Estimates, from a fitted model

For each compound: ML-estimated volume per atom [Å³]; ML-estimated indentation hardness [gigapascals]; ML-estimated Debye temperature Θ_D [K]; ML-estimated melting point [K]
BaVAs (barium vanadium arsenide) is 25.3, 3.32, 228, 1656
K2Cu2B12Mo2O27 is 12.11, 7.9, 445, 1146
LaH2Pd3N9O5 is 13.72, 3.28, 259, 786
TiCuP (titanium copper phosphide) is 13.44, 6.9, 456, 1634
Rb6LiLa2BrO6 is 23.6, 1.68, 223, 1190
LaZnPS (P4/nmm) is 21.8, 3.99, 328, 1760
CeB5ClO11 is 12.79, 7.6, 451, 1040
KLi5Te3 (potassium lithium telluride) is 25.7, 1.29, 246, 1204
GdOs3C (gadolinium osmium carbide) is 14.64, 8.8, 328, 2384
Li3Al4P2O8F9 is 10.25, 5.8, 655, 1232
K3InSi3O9 is 14.62, 5.0, 450, 1480
La2Fe3H18S5O19 is 10.19, 2.34, 383, 722
Sm5H7Se (P21/c) is 15.57, 3.55, 330, 1644
Ca-Ni-Sn compound CaNiSn (Pnma) is 21.3, 3.97, 281, 1280
ScNa2O2F4 is 13.29, 1.99, 384, 867
Ag3Sb2S2 is 22.8, 0.97, 123, 767
Nb3S4 (niobium sulfide) is 18.96, 5.9, 349, 1737
CaYb2Si2O7F2 is 12.12, 9.6, 488, 2002
BeHgSe2 is 21.8, 1.82, 225, 1198
CaY2Fe2O7 (calcium yttrium iron oxide) (P42/mnm) is 11.97, 8.4, 523, 1951
Na2LiAlSb2 (sodium lithium aluminum antimonide) is 25.1, 2.43, 248, 953
GeC7I3 is 25.0, 3.05, 159, 799
YbGe3 (ytterbium germanide) is 19.58, 2.89, 292, 1107
C4La4Mn9O30 is 11.56, 6.4, 417, 1489
ZrN3 (zirconium nitride) is 11.32, 11.3, 523, 1575
BaLi2Cu3P2O10 is 11.42, 6.5, 446, 1345
Sm-Ni-Pb compound SmNiPb is 21.7, 3.37, 222, 1379
PrFe2AgTe3Se is 24.9, 1.82, 179, 1257
As3H3O12Rb2Zn2 is 13.82, 3.24, 297, 924
RbNaH4WO6 (P212121) is 13.12, 1.79, 260, 658
RbYO2 (rubidium yttrium oxide) is 16.95, 4.28, 400, 2135
Ho2SnS5 (holmium tin sulfide) (Pbam) is 20.4, 3.81, 299, 1633